Machine-learning estimates, not calculations

Task: estimate the ML-HSE06 result for Au on Ge's site next to Be on Ge's site in zinc-blende SiGe (an ordered alloy).
Answer: binding energy with the Fermi level at the conduction band's bottom -0.49 eV

Q: What does estimated HSE06 give for an interstitial H atom paired with Be on the Al sublattice at nearest-neighbour distance in corundum (Al2O3)?
A: The binding energy of the pair in charge state +2 is 0.38 eV.

Task: estimate the ML-HSE06 result for a complex of substitutional S on the N sublattice and Zr on the Si site in β-Si3N4 (P63/m).
Answer: energy lowering upon pairing, S_N(-1) + Zr_Si(-1) → S_N–Zr_Si(-2) 0.69 eV

Task: estimate the estimated HSE06 result for B on Ga's site next to interstitial Cl in wurtzite GaN.
Answer: binding energy (positive if they attract) (between neutral defects) 1.31 eV

Task: estimate the estimated HSE06 result for a complex of an interstitial C atom and one Ge atom in place of a host Hf atom at nearest-neighbour separation in HfSiO4 (I41/amd).
Answer: binding energy for Ge_Hf(0) + C_i(+4) → Ge_Hf–C_i(+4) 1.08 eV

Task: estimate the ML-predicted HSE06 result for barium in place of one zirconium atom next to selenium at an oxygen site in monoclinic ZrO2.
Answer: reaction energy gain for Ba_Zr(0) + Se_O(+4) → Ba_Zr–Se_O(+4) 1.83 eV

Q: What does ML-HSE06 give for a single S atom replacing Si as a nearest neighbour of the Be_i defect in silicon?
A: The binding energy (positive if they attract) (S_Si(+2) + Be_i(0) → S_Si–Be_i(+2)) is 0.96 eV.

Q: What does estimated HSE06 give for the Sb_Ga substitutional defect adjacent to one P atom in place of a host Ga atom in beta-Ga2O3?
A: The binding energy (positive if they attract) (P_Ga(0) + Sb_Ga(0) → P_Ga–Sb_Ga(0)) is 0.5 eV.

Q: What does surrogate HSE06 give for the nearest-neighbour configuration of Ge at an interstitial site and S at a site normally held by Ge in diamond-cubic Ge (Fd-3m)?
A: The binding energy (positive if they attract) (Fermi level at the conduction band's bottom) is 1.35 eV.

Task: estimate the ML-predicted HSE06 result for the K_Sn-Fe_i complex in α-SnO (P4/nmm).
Answer: binding energy evaluated at the valence band's top 0.72 eV

Q: What does surrogate HSE06 give for Cl on Si's site next to S on C's site in 4H-SiC?
A: The reaction energy gain for Cl_Si(-2) + S_C(0) → Cl_Si–S_C(-2) is 3.16 eV.

Task: estimate the ML-predicted HSE06 result for Hf at a site normally held by O adjacent to Nb occupying one Hf site in m-HfO2.
Answer: binding energy for E_F pinned at the conduction band's bottom 1.08 eV

Q: What does surrogate HSE06 give for Ca substituting for Ge next to substitutional Cd on the Ge sublattice in α-quartz GeO2 (P3121)?
A: The binding energy of the pair in charge state -3 is -0.51 eV.

Q: What does ML-predicted HSE06 give for the Ta_Zn substitutional defect with a single N interstitial as its nearest neighbour in wurtzite ZnO?
A: The binding energy of the pair in charge state +1 is 1.95 eV.

Task: estimate the ML-HSE06 result for a nearest-neighbor pair of an extra, interstitial Li atom and a F_O substitution in sinoite (Si2N2O).
Answer: binding energy for E_F pinned at the conduction band's bottom -0.13 eV

Q: What does ML-predicted HSE06 give for substitutional K on the Ga sublattice paired with interstitial Co in zinc-blende GaAs (F-43m)?
A: The binding energy (positive if they attract) (K_Ga(-1) + Co_i(+1) → K_Ga–Co_i(0)) is 0.66 eV.

Q: What does ML-estimated HSE06 give for the 1NN complex of Si occupying one Sc site with one Na atom in an interstitial position in bixbyite Sc2O3?
A: The complex binding energy, Si_Sc(+1) + Na_i(+1) → Si_Sc–Na_i(+2) is 0.27 eV.

Task: estimate the estimated HSE06 result for the N_O-C_i complex in rutile TiO2 (P42/mnm).
Answer: energy gain upon N_O(-1) + C_i(0) → N_O–C_i(-1) 0.51 eV

Q: What does ML-predicted HSE06 give for the Be interstitial adjacent to substitutional S on the C site in diamond?
A: The binding energy (positive if they attract) (S_C(+2) + Be_i(+1) → S_C–Be_i(+3)) is -2.27 eV.

Task: estimate the estimated HSE06 result for I on As's site next to Sb on B's site in zinc-blende BAs.
Answer: binding energy at E_F = the valence band's top -2.08 eV

Task: estimate the estimated HSE06 result for the Lu_Cu-Ni_i complex in Cu2O (Pn-3m).
Answer: neutral-state association energy 0.26 eV

Q: What does ML-predicted HSE06 give for the Mg_In-O_i complex in bixbyite In2O3?
A: The binding energy associated with Mg_In(-1) + O_i(0) → Mg_In–O_i(-1) is 0.45 eV.

Task: estimate the ML-predicted HSE06 result for the Sr_Zn-Te_i complex in ZnTe (F-43m).
Answer: binding energy (positive if they attract) (between neutral defects) 0.25 eV

Task: estimate the ML-HSE06 result for K on Zn's site next to S on O's site in InGaZnO4 (P2/m) (an ordered alloy).
Answer: Fermi-level-dependent binding energy at mid-gap 0.55 eV